According to ML-r²SCAN, the a-Al₂O₃–crystalline Ta₃MoN₄ interface (remark: a learned potential made the glass) has an ideal work of separation with unrelaxed surfaces of 1.1 J m-2.
At the ML-r²SCAN level, the a-ZrO₂–HfCa interface (remark: a learned potential made the glass) shows an ideal work of separation with unrelaxed surfaces of 3.5 J m-2.
According to ML-r²SCAN, the a-SiO₂–Tl₃Sn interface (remark: a learned potential made the glass) has an ideal work of separation with unrelaxed surfaces of 0.1 J m-2.
At the ML-r²SCAN level, the a-ZrO₂–MoPd interface (remark: a learned potential made the glass) shows an ideal work of separation with unrelaxed surfaces of 1.8 J m-2.
According to ML-r²SCAN, the a-Al₂O₃–AuBa interface, with 4.5 O/nm² at the interface (remark: a learned potential made the glass) has an ideal work of separation with unrelaxed surfaces of 2.2 J m-2.
At the ML-r²SCAN level, crystalline TcW on amorphous Al2O3 (remark: a learned potential made the glass) shows an ideal work of separation with unrelaxed surfaces of 2.3 J m-2.
According to ML-r²SCAN, the a-Al₂O₃–Co₃W interface, with 2 O/nm² at the interface (remark: a learned potential made the glass) has an ideal work of separation with unrelaxed surfaces of 2.0 J m-2.
At the ML-r²SCAN level, the a-SiO₂–CoAu interface (remark: a learned potential made the glass) shows an ideal work of separation with unrelaxed surfaces of 0.1 J m-2.
At the ML-r²SCAN level, largely disordered PtZr on amorphous Al2O3 with 7 O/nm² between them (remark: a learned potential made the glass) shows an ideal work of separation with unrelaxed surfaces of 3.3 J m-2.
At the ML-r²SCAN level, the a-HfO₂–BeSb interface (remark: a learned potential made the glass) shows an ideal work of separation with unrelaxed surfaces of 2.0 J m-2.
According to ML-r²SCAN, the a-ZrO₂–Ti interface, with 7 O/nm² at the interface (remark: a learned potential made the glass) has an ideal work of separation with unrelaxed surfaces of 3.9 J m-2.
According to ML-r²SCAN, crystalline Zr3ScC4 on amorphous HfO2 (remark: a learned potential made the glass) has an ideal work of separation with unrelaxed surfaces of 3.6 J m-2.